Provenance: each value below was estimated by a machine-learned model emulating the named method, and none was calculated or measured. Some random noise has been added.

The surrogate DFT (r2SCAN) number for the segregation energy per atom (most stable interface position minus a position inside the semiconductor) of a substitutional Ga atom where Ti3Rh5 meets SiGe(100) (remark: an idealized interface) is about -0.3 eV.
We report the surrogate DFT (r2SCAN) segregation energy (minimum dopant energy over interface sites minus its energy within the semiconductor) for a substitutional Sn atom at the buried interface of Sc-covered Si(100) (remark: an idealized interface) as -0.92 eV.
What does surrogate hybrid DFT (HSE06) give for the pair binding energy (positive means attraction) for neutral pair from neutral constituents of the strontium-fluorine pair ($\mathrm{Sr_{Si}}$–$\mathrm{F_{i}}$) in zinc-blende SiGe (F$\bar{4}$3m, cubic, ordered alloy)? 1.67 eV.
If surrogate hybrid DFT (HSE06) is used for the indium–ruthenium complex ($\mathrm{In_{Si}}$–$\mathrm{Ru_{i}}$) in zinc-blende SiGe (F-43m, ordered alloy structure), the resulting binding energy of the complex (neutral defects, positive = bound) is 1.0 eV.
Note that the surrogate DFT (r2SCAN) segregation energy (final minus initial energy as the dopant leaves the semiconductor interior for the best interface site) for the S-on-Si substitution located at the Si(100)/HfGe2 boundary (remark: an idealized interface) is about -2.57 eV.
For reference, the surrogate hybrid DFT (HSE06) pair binding energy (neutral defects, energy released on pairing) for nickel replacing silicon adjacent to iron replacing nitrogen in Si2N2O (Cmc21) is 2.86 eV.
Here the best-site segregation energy (interface minus semiconductor interior) for an extra Ag atom between lattice sites at the plane of contact between Pd2Ge and SiGe(100) (remark: an idealized interface) is given by surrogate DFT (r2SCAN) as about -2.4 eV.
If surrogate hybrid DFT (HSE06) is used for Ag on La's site next to interstitial Zr in rhombohedral LaAlO3 (R-3c), the resulting binding energy E_b (neutral pair from neutral constituents, isolated defects minus complex) is about 8.96 eV.
